Machine-learning estimates, not calculations

Compound  Symmetry  System  Theory  Migration barrier [eV]
α-quartz silica  No. 154  migration of the Ba interstitial, q = +2  ML-estimated r²SCAN  0.43
rock-salt titanium carbide  No. 225  diffusion of C-site Be via C vacancies  estimated r²SCAN  4.18